These calculated values have been blurred a little, so none is exact.

For a system consisting of Li_{i} diffusion in Al2O3 (C2/m, θ-phase, 1+ charge state), the approximate HSE migration barrier (along [0 1 0]) is 0.5 eV.
Within the approximate r2SCAN (Ansatz, on a learned potential's structure, mesh ang: 24) approximation, the segregation energy per defect for a Σ3(111) boundary in tungsten containing an interstitial carbon impurity at site 1 takes the value about -2.44 eV.
Going by approximate r2SCAN (VASP, relaxed, k points: 4), the segregation energy from the bulk for P for Si in the film (site 9, with 6 Ti and 3 Si as neighbours) at a contact of amorphous Ti0.50Si0.50 on Si, sample 1 should be about -0.7 eV.
The approximate r²SCAN number for the metastable transition level above valence band (0/-1) of Al_{Si}-P_{Si} in zircon (ZrSiO4) is about 5.2 eV.
At the approximate r2SCAN+rVV10 with HSE06 band edges level, the electron barrier from the lower sheet into the upper for the SnSb2Te4/InSe vdW heterojunction is -0.22 eV.
